Sc3O5 (Pc) | ML-r²SCANh (remark: without LO-TO splitting) | highest zone-center phonon frequency 780 cm⁻¹
orthorhombic Ba₂CoTiO₅ (No. 46) | ML-r²SCAN+U (remark: without LO-TO splitting) | highest zone-center phonon frequency 729 cm⁻¹
rhombohedral Ba₃Se₂O₉ (No. 167) | ML-r²SCANh (remark: without LO-TO splitting) | highest zone-center phonon frequency 802 cm⁻¹
orthorhombic BaWON₂ (No. 33) | ML-r²SCANh (remark: without LO-TO splitting) | highest zone-center phonon frequency 1054 cm⁻¹
orthorhombic ZnMoO₄ (No. 63) | ML-r²SCANh (remark: without LO-TO splitting) | highest zone-center phonon frequency 984 cm⁻¹
KTlRuBr6 (P-31c) | ML-r²SCAN+rVV10 (remark: without LO-TO splitting) | highest zone-center phonon frequency 229 cm⁻¹
triclinic RbNiNb₄P₂S₂₀ (No. 1) | ML-HSEsol (remark: without LO-TO splitting) | highest zone-center phonon frequency 632 cm⁻¹
rhombohedral Y₁₆Zr₁₅TiO₅₆ (No. 166) | ML-DFT-r2SCAN (remark: without LO-TO splitting) | highest zone-center phonon frequency 765 cm⁻¹
monoclinic LiMgAlSi₃As₆ (No. 4) | ML-r²SCANh (remark: without LO-TO splitting) | highest zone-center phonon frequency 440 cm⁻¹
hexagonal LiBaAs (No. 194) | ML-r²SCAN+rVV10 (remark: without LO-TO splitting) | highest zone-center phonon frequency 369 cm⁻¹
monoclinic Nb₃SbAs₂O₁₅ (No. 15) | ML-DFT-r2SCAN (remark: without LO-TO splitting) | highest zone-center phonon frequency 980 cm⁻¹
rhombohedral TlPS₂ (No. 166) | ML-r²SCAN+rVV10 (remark: without LO-TO splitting) | highest zone-center phonon frequency 538 cm⁻¹